Q: What does ML-r²SCAN give for VZn [P4/mmm]?
A: The maximum integrated spin magnetization within an atomic sphere is 1.6 μ_B.

Q: What does ML-r²SCAN give for Ca3Y9Ga4Ir12 [P42/nnm]?
A: The real part of the dielectric function at 633 nm is -4.